Machine-learning estimates, not calculations

Within ML-estimated HSE06, migration of interstitial phosphorus in MgO (space group Fm-3m) (rock-salt, charge +1) is found to have a rate-limiting migration barrier of 1.39 eV.